compound & space group & theory & work function φ [eV] \\
\hline
CaCoNi (1 0 5) surface & Imma, No. 74 & ML-r²SCAN & 3.00 \\